tetragonal Mo2N(100)/hexagonal Sr(0001) interface
functional: ML-r²SCAN+rVV10
remark: this method failed a lab check
work of separation: 1.83 J/m²

tetragonal NbAs(001)/cubic CdSe(110) interface, coincidence cell 2
functional: ML-r²SCAN+rVV10
remark: this method failed a lab check
work of separation: 2.24 J/m²

monoclinic Ba3As14(011)/cubic Cs2SnCl6(111) interface
functional: ML-r²SCAN+rVV10
remark: this method failed a lab check
work of separation: 0.18 J/m²

trigonal PtS2(0001)/trigonal SrMg2N2(10-11) interface
functional: ML-r²SCAN+rVV10
remark: this method failed a lab check
work of separation: 0.66 J/m²

tetragonal CaWO4(001)/cubic Lu2O3(110) interface
functional: ML-r²SCAN+rVV10
remark: this method failed a lab check
work of separation: 1.28 J/m²

orthorhombic KCuO2(110)/cubic Ca3SnO(110) interface
functional: ML-r²SCAN+rVV10
remark: this method failed a lab check
work of separation: 1.68 J/m²

Fm-3m HoS(100) on P63mc AlN(10-10)
functional: ML-r²SCAN+rVV10
remark: this method failed a lab check
work of separation: 1.43 J/m²

Pnma Sr2Ge(100) on Cmcm HfGe2(010)
functional: ML-r²SCAN+rVV10
remark: this method failed a lab check
work of separation: 1.76 J/m²